| compound | symmetry | theory | result |
|---|---|---|---|
| NiO4PdRb | Imma | ML-DFT (r2SCAN) | width of the magnon spectrum 39 meV |
| AsMo2NScSi | P4/mmm | ML-DFT (r2SCAN) | volume-normalised absorption cross-section of a small spherical particle in water over 700–1350 nm 4.84 μm²/μm³ |